Predictions of a model fitted to DFT for possibly hypothetical materials (not first-principles results).

Within ML-r2SCAN+rVV10, Ag2GeS3 (P2_12_12_1, #19) is found to have an electron effective mass along [001] of 0.228 mₑ.
Within ML-DFT-r2SCAN, Pa3Sb(PO4)6 (R3, #146) is found to have a RI of 1.76.
MnCr2V3(AsO4)6 (P1, #1) was studied in ML-r2SCAN+U, where its valence-band separation Ev1 − Ev2 within the VBM spin channel equals 0.136 eV.
Mn2Ni9Ag (P4/mmm, #123) was studied in ML-DFT-r2SCAN, where its logarithmic volume derivative of the magnetic moment equals 0.63.
Within ML-r2SCAN+U, CaO(SO4) (C2/c, #15) is found to have a mass per unit volume of 2.40 g/cc.
Ba2Pt4ZnGa3 (P-4m2) was studied in ML-DFT-r2SCAN, where its average sound velocity equals 1.45 km/s.
the Si0.09375Ge0.90625/Si0.34375Ge0.65625 heterojunction, coherently strained to (110)-oriented GaAs was studied in ML-HSE06+SOC, where its predicted energy gap of the second layer equals 0.91 eV.
Within ML-r2SCAN+rVV10, Pd(111)/Ta-terminated tungsten carbide-structured TaN(10−11) is found to have a separation between the metal and substrate slabs of 2.16 Å.
Within ML-DFT-r2SCAN, Ti2CuMg3 (P-3m1, #164) is found to have an interband ε2 at 1.5 eV of 29.2.
Within ML-r2SCAN+rVV10, P63/mmc Ti2GaN(0001) on Cmcm YGe(010) is found to have a d_min (film–substrate) of 2.68 Å.
Ta3B4 (Immm, #71) was studied in ML-DFT-r2SCAN, where its vibrational free energy at 100 K equals 76.1 meV/atom.
Within ML-DFT-HSE06, Ba4Zr3TiO12 (I4mm, #107) is found to have an electronic part of the polarisability (αel) of 37.4 Å³ per formula unit.
CuTaS2 (R3m) (at 300 K) was studied in ML-DFT-r2SCAN, where its κL along c equals 7.2 W m-1 K-1.
Within ML-r2SCAN+rVV10, the (001) surface of Tl2HfS3 (P2_1/m, #11) (from the bulk band edges) is found to have an E_vac − E_CBM of 3.08 eV.
Within ML-r2SCAN+U, Ba2TeMoO6 (I4/mmm, #139) is found to have a c-axis hole mass mh,c of 2.02 mₑ.
Within ML-r2SCAN+rVV10, cubic Ta(110) on orthorhombic Ti2Se(010) is found to have a work function of the film minus that of the substrate of 1.14 eV.